Machine-learning estimates for real and hypothetical materials (not calculations):

* Pnnm RuAs2(101) on I-42d ZnSiAs2(100): ML-r²SCAN+rVV10 with HSE06 band edges E_v(RuAs₂) - E_v(ZnSiAs₂) 0.04 eV
* Ba₃P₂O₈(0001)/Sb₂Se₃(100) heterointerface: ML-r²SCAN+rVV10 with HSE06 band edges E_v(Ba₃P₂O₈) - E_v(Sb₂Se₃) -0.39 eV
* AgSbF₆(110)/GaSb(110) heterointerface: ML-r²SCAN+rVV10 with HSE06 band edges E_v(AgSbF₆) - E_v(GaSb) -2.82 eV
* KCl(100)/SrF₂(110) heterointerface: ML-r²SCAN+rVV10 with HSE06 band edges E_v(KCl) - E_v(SrF₂) 1.97 eV
* SrF₂(111)/Ba₂ZnN₂(101) heterointerface: ML-r²SCAN+rVV10 with HSE06 band edges E_v(SrF₂) - E_v(Ba₂ZnN₂) -6.84 eV
* Fm-3m PbF2(111) on C2/m Al2S3(100): ML-r²SCAN+rVV10 with HSE06 band edges E_v(PbF₂) - E_v(Al₂S₃) -2.00 eV
* Au₂O₃(010)/hexagonal GaN(0001)A heterointerface: ML-r²SCAN+rVV10 with HSE06 band edges E_v(Au₂O₃) - E_v(GaN) 0.30 eV
* ZnWO₄(110)/AlF₃(011̄2) heterointerface: ML-r²SCAN+rVV10 with HSE06 band edges E_v(ZnWO₄) - E_v(AlF₃) 2.66 eV
* Fm-3m Mg2Si(110) on F-43m AlAs(100), fit 2: ML-r²SCAN+rVV10 with HSE06 band edges E_v(Mg₂Si) - E_v(AlAs) 0.80 eV
* ZnAl₂Te₄(100)/TiO₂(100) (P4₂/mnm) heterointerface: ML-r²SCAN+rVV10 with HSE06 band edges E_v(ZnAl₂Te₄) - E_v(TiO₂) 2.05 eV
* CaF₂(110)/TlCl(100) heterointerface: ML-r²SCAN+rVV10 with HSE06 band edges E_v(CaF₂) - E_v(TlCl) -3.95 eV
* I4/mcm BaTe2(112) on Pnma YCrO3(001): ML-r²SCAN+rVV10 with HSE06 band edges E_v(BaTe₂) - E_v(YCrO₃) 1.92 eV
* rhombohedral Al₂O₃(0001)/LaCuOS(001) heterointerface: ML-r²SCAN+rVV10 with HSE06 band edges E_v(Al₂O₃) - E_v(LaCuOS) -2.71 eV
* OsAs₂(010)/ScAlN₂(010) [wurtzite (10-10)] heterointerface: ML-r²SCAN+rVV10 with HSE06 band edges E_v(OsAs₂) - E_v(ScAlN₂) 1.31 eV
* Ba₂ZrS₄(001)/CaCrO₄(100) heterointerface: ML-r²SCAN+rVV10 with HSE06 band edges E_v(Ba₂ZrS₄) - E_v(CaCrO₄) 2.62 eV
* BaHCl(101)/BaSe(100) heterointerface: ML-r²SCAN+rVV10 with HSE06 band edges E_v(BaHCl) - E_v(BaSe) -1.14 eV
* Fm-3m SrSe(100) on Fm-3m SnF3(100): ML-r²SCAN+rVV10 with HSE06 band edges E_v(SrSe) - E_v(SnF₃) 2.16 eV
* C2/m As2Te3(001) on F-43m CdTe(110): ML-r²SCAN+rVV10 with HSE06 band edges E_v(As₂Te₃) - E_v(CdTe) 0.46 eV
* BaMgF₄(010)/SnO₂(110) heterointerface: ML-r²SCAN+rVV10 with HSE06 band edges E_v(BaMgF₄) - E_v(SnO₂) -2.10 eV
* InGaAs₂(100) [zincblende (110)]/La₂SiO₅(010) heterointerface: ML-r²SCAN+rVV10 with HSE06 band edges E_v(InGaAs₂) - E_v(La₂SiO₅) 3.20 eV
* tetragonal HfO₂(101)/FeSe₂(010) heterointerface, fit 2: ML-r²SCAN+rVV10 with HSE06 band edges E_v(HfO₂) - E_v(FeSe₂) -2.93 eV
* AlAsO₄(0001)/BaMoO₄(101) heterointerface: ML-r²SCAN+rVV10 with HSE06 band edges E_v(AlAsO₄) - E_v(BaMoO₄) -0.38 eV
* hexagonal MoS₂(0001)/CaZn₂P₂(101̄1) heterointerface: ML-r²SCAN+rVV10 with HSE06 band edges E_v(MoS₂) - E_v(CaZn₂P₂) -1.08 eV
* I41/a SrMoO4(001) on P21 HfZrO4(001) [ferroelectric hafnia (100)]: ML-r²SCAN+rVV10 with HSE06 band edges E_v(SrMoO₄) - E_v(HfZrO₄) -0.63 eV